In place of calculations or measurements, all entries below give a machine-learned model's estimate of what the named method would yield. Some random noise has been added.

Going by ML-predicted HSE06, the stepwise interstitial binding energy for germanium containing an interstitial Pt atom attached to a dopant-vacancy complex of composition Be2V (remark: all defects neutral) should be 4.1 eV.
Density functional theory with ML-predicted HSE06 puts the cumulative binding energy for the vacancy-dopant cluster AlTeV in germanium (remark: all defects neutral) at 3.35 eV.
The ML-predicted HSE06 prediction for the complex binding energy (sum of the two neutral formation energies minus that of the neutral pair) of a pair of adjacent defects in Si (Fd-3m) comprising substitutional Bi on the Si site and Ca occupying one Si site is 1.9 eV.
Turning to an interstitial Mo atom adjacent to an extra H atom between lattice sites in silicon, the ML-predicted HSE06 pair stabilization energy (energy saved by combining two neutral defects into a neutral complex) amounts to about 1.4 eV.
The ML-predicted HSE06 functional places the interstitial trapping energy (energy before capture minus energy after, neutral charge states throughout) for silicon containing the Li_i defect attached to a vacancy with three Te on neighbouring lattice sites at 0.89 eV.
Checked the ML-predicted HSE06 incremental binding energy (separate cluster and interstitial minus the combined complex, all neutral) for the SV cluster in Ge after capturing one Cl atom in an interstitial position and got 3.0 eV.
ML-predicted HSE06 neutral binding energy (referenced to the two isolated neutral defects, positive if pairing is favoured) for the Zn_i defect as a nearest neighbour of substitutional Br on the Ge site in Ge: 2.74 eV.
Estimated neutral-interstitial binding energy for the vacancy-centred TeV cluster in silicon with a single Pt interstitial attached (ML-predicted HSE06): about 4.0 eV.
Estimated pair binding energy for a substitutional Ba atom and substitutional Sc side by side in Si (remark: all defects neutral) (ML-predicted HSE06): 2.51 eV.
For a system consisting of the Li_i defect added to a cluster of four As substituted next to a vacancy in Ge (Fd-3m), the ML-predicted HSE06 interstitial binding energy (relative to the existing neutral cluster and a distant neutral interstitial, positive if bound) is 2.54 eV.
With the ML-predicted HSE06 functional, the vacancy-dopant cluster binding energy (amount by which the neutral cluster lies below all its isolated neutral parts) for the Bi2NV complex in germanium works out to 5.3 eV.
Modelling Al occupying one Si site in the first coordination shell of an extra B atom between lattice sites in SiGe, ordered as zinc blende (the real alloy is random) with ML-predicted HSE06, one finds that the neutral-pair binding energy (positive when the pair is more stable than its separate neutral parts) is 1.77 eV.
